Calculated results with some random noise added

1. ZnS, +2 state of interstitial Co atoms, zinc-blende, unpaired electrons: 3: approximate HSE06 migration barrier (in all three dimensions) 0.54 eV
2. germanium, As on the Ge site paired with a Ge vacancy, q = -2, unpaired electrons: 1: approximate HSE06 (remark: At the lowest form or the saddle a carrier is only weakly bound, and spreads over much of the supercell; The program warned of excitonic_instability at the lowest form or on the highest hop, so an electronic state may not be the lowest) activation energy for migration (in all three dimensions) 1.11 eV